Approximate values from a learned model (not calculations)

Crystal, Method, Remark, Density [g/cm³]
non-crystalline TaZnZrHfOx (Ta:Zn:Zr:Hf = 46:23:21:10), ML-r2SCAN+rVV10, a learned potential made the glass, 7.27
non-crystalline AlSiZrOx (Al:Si:Zr = 67:19:14), ML-r2SCAN+rVV10, a learned potential made the glass, 3.37